Machine-learning estimates, not calculations

According to ML-estimated HSE06, an iron atom occupying a molybdenum site next to an extra, interstitial beryllium atom in bulk 2H-MoS2 has a binding energy associated with Fe_Mo(0) + Be_i(+2) → Fe_Mo–Be_i(+2) of 0.07 eV.

According to estimated HSE06, the -1 state of diffusing Br interstitials in BN in F-43m (zinc-blende) has an energy barrier for diffusion (excluding formation) of 2.73 eV.

According to estimated HSE06, Mo at a site normally held by Ti next to the Ag-on-Sr substitution in tetragonal SrTiO3 (remark: shallow levels aren't counted) has a +3/+2 level relative to the VBM of 0.36 eV.

At the ML-estimated DFT-HSE06 level, a defect pair of F at an interstitial site and vanadium at an interstitial site in cubic indium sesquioxide shows a binding energy (positive if they attract) (F_i(-1) + vanadium_i(+3) → F_i–vanadium_i(+2)) of 1.39 eV.

According to ML-estimated HSE06, a N_C substitution next to substitutional Se on the C sublattice in 4H-SiC in P63mc (remark: shallow levels aren't counted) has an energy of the +1/0 transition above the valence band top of 3.02 eV.

According to estimated HSE06, the Ge_Si-Ni_i pair in silicon has a E_B (neutral) of -0.07 eV.

According to ML-predicted HSE06, In on Zr's site next to W on Zr's site in ZrSiO4 in I41/amd has a binding energy for all-neutral constituents of 3.76 eV.

According to ML-predicted HSE06, Ba at a Ga site next to Zn at a Ga site in β-Ga2O3 has an energy released by the reaction Ba_Ga(+1) + Zn_Ga(0) → Ba_Ga–Zn_Ga(+1) of 0.67 eV.

According to ML-estimated HSE06, C at an O site beside a Be_Y substitution in cubic Y2O3 in Ia-3 has a binding energy of the complex formed via Be_Y(-1) + C_O(-1) → Be_Y–C_O(-2) of 0.55 eV.

At the surrogate HSE06 level, substitutional Fe on the Si site in the first coordination shell of an extra N atom between lattice sites in hafnon, HfSiO4 (remark: shallow levels aren't counted) shows a position of the -2/-3 level above the VBM of 5.15 eV.

According to surrogate HSE06, substitutional Ga on the F site and a single La atom replacing Ca side by side in fluorite CaF2 (remark: shallow levels aren't counted) has a position of the 0/-1 level above the VBM of 9.16 eV.

At the ML-HSE06 level, the Mg_Hf-Se_O complex in monoclinic HfO2 shows a fixed-charge binding energy (q = 0) of 2.25 eV.

At the surrogate HSE06 level, the Te_N substitutional defect in the first coordination shell of P at a site normally held by Si in sinoite (Si2N2O) shows a binding energy (positive if they attract) (between neutral defects) of 3.85 eV.

At the ML-HSE06 level, the As_O-V_O pair [+1] in LiTaO3 (rhombohedral) shows a migration barrier of 2.41 eV.

According to surrogate HSE06, the first-neighbour pair formed by Ca substituting for La and a single Te atom replacing O in hexagonal La2O3 has a binding energy (positive if they attract) (between neutral defects) of 1.91 eV.

At the ML-r2SCAN level, the +2 state of Cr_i in ZrO2 (tetragonal) shows a long-range migration barrier of 2.26 eV.

At the ML-predicted HSE06 level, Re on Si's site next to interstitial Be in alpha-quartz SiO2 in P3221 (remark: shallow levels aren't counted) shows a transition level below conduction band (+1/0) of 1.74 eV.

According to ML-predicted HSE06, the 1NN complex of interstitial K with substitutional P on the Si site in β-Si3N4 has a binding energy of the complex formed via P_Si(+1) + K_i(+1) → P_Si–K_i(+2) of -0.58 eV.

At the surrogate HSE06 level, the Fe-on-Al substitution directly beside a single N interstitial in wurtzite AlN shows a binding energy (positive if they attract) (Fermi level at the valence band's top) of 0.11 eV.

At the ML-estimated r2SCAN level, Ti(i) with charge 0 in InP (zinc-blende) shows a migration barrier of 1.16 eV.

According to surrogate HSE06, Ta on Ga's site next to interstitial Cr in wurtzite GaN in P63mc has a binding energy with pair and constituents neutral of 1.12 eV.

At the ML-estimated HSE06 level, As on the Cd site paired with a Be atom at an interstitial site in zinc-blende CdTe in F-43m shows a E_B (neutral) of 1.7 eV.

At the surrogate HSE06 level, a single Hf atom replacing Ga as a nearest neighbour of one Sr atom in place of a host In atom in InGaZnO4 in P2/m (an ordered alloy) (remark: shallow levels aren't counted) shows a ε(+1/0) referenced to the valence band edge of 0.21 eV.

At the ML-estimated HSE06 level, Be on Ga's site next to Cd on Ga's site in zinc-blende GaAs shows a Fermi-level-dependent binding energy at the valence band's top of -0.24 eV.